Machine-learning estimates, not calculations

formula  space group  case  method  result
4H-carborundum  -  Pd-for-Si substitution next to a S-for-Si substitution  ML-predicted HSE06  binding energy of the complex (neutral defects, positive if bound) 2.78 eV
wurtzite GaN  P63mc  La on Ga's site next to Ta on Ga's site  surrogate HSE06  binding energy of the complex ((La_Ga-Ta_Ga)[+] from La_Ga[0] + Ta_Ga[+], positive if bound) 0.28 eV
alpha-quartz germanium(IV) oxide  P3_121  Na-for-Ge substitution next to interstitial H  ML-predicted HSE06  binding energy of the complex (E_F at midgap, positive if bound) 2.77 eV
2H-tungsten(IV) sulfide  P6_3/mmc  P-for-W substitution next to a Se-for-S substitution  ML-estimated HSE06  binding energy of the complex (E_F at the CBM, positive if bound) 0 eV
indium monophosphide  -  Al-for-In substitution next to an I-for-P substitution  ML-HSE06  binding energy of the complex ((Al_In-I_P)[2+] from Al_In[0] + I_P[2+], positive if bound) 0.05 eV
gallium monoarsenide  -  C-for-As substitution next to Ga on the As site  ML-estimated HSE06  binding energy of the complex ((C_As-Ga_As)[2-] from C_As[-] + Ga_As[-], positive if bound) -0.11 eV
InGaZnO4  P2/m  Nb on Ga's site next to Sc on Zn's site, an ordered alloy  ML-predicted HSE06  binding energy of the complex (E_F at midgap, positive if bound) -0.43 eV
monoclinic hafnium(IV) oxide  P2_1/c  Lu-for-Hf substitution next to a N-for-O substitution  surrogate HSE06  binding energy of the complex ((Lu_Hf-N_O)[2+] from Lu_Hf[-] + N_O[3+], positive if bound) 1 eV